- Ti3Mn9Sn3SbF36 in Fdd2: ML-r²SCAN shifted to the HSE06 gap birefringence at long wavelengths 0.023
- AlO₅Ra₂Sc in Cm: ML-r²SCAN shifted to the HSE06 gap birefringence at long wavelengths 0.027
- Cs3BaVBi2P2O12 in R-3m: ML-r²SCAN+rVV10 shifted to the HSE06 gap birefringence at long wavelengths 0.04
- Ga₂GeMgP₄ in I4̄2m: ML-r²SCAN shifted to the HSE06 gap birefringence at long wavelengths 0.020
- ordered Ba₀.₇₅Sr₀.₂₅Te in P4/mmm: ML-r²SCAN+rVV10 shifted to the HSE06 gap birefringence at long wavelengths 0.0025
- Cr₅KS₈ in C2/m: ML-r²SCAN shifted to the HSE06 gap birefringence at long wavelengths 0.15
- Ce₂CsKMn₂O₁₂ in R3m: ML-r²SCAN shifted to the HSE06 gap birefringence at long wavelengths 0.06
- O₇ReY₃ in P1: ML-r²SCAN shifted to the HSE06 gap birefringence at long wavelengths 0.10
- CuInS₅Sb₂ in Cmc2₁: ML-r²SCAN shifted to the HSE06 gap birefringence at long wavelengths 0.27
- Ho₂O₁₂Se₃ in P2₁/c: ML-r²SCAN shifted to the HSE06 gap birefringence at long wavelengths 0.013
- F₄Pb in P2₁/c: ML-r²SCAN+rVV10 shifted to the HSE06 gap birefringence at long wavelengths 0.06
- Bi₂MgTe₄ in R3̄m: ML-r²SCAN+rVV10 shifted to the HSE06 gap birefringence at long wavelengths 0.17
- AsFeO₁₂PoSr₂Th in C2: ML-r²SCAN+U shifted to the HSE06 gap birefringence at long wavelengths 0.13
- Ag₂BInS₄ in I4̄: ML-r²SCAN shifted to the HSE06 gap birefringence at long wavelengths 0.05
- BaCs₂Nb₂Se₇ in C2/m: ML-r²SCAN shifted to the HSE06 gap birefringence at long wavelengths 0.26
- AgBS₂ in I4̄2d: ML-r²SCAN shifted to the HSE06 gap birefringence at long wavelengths 0.10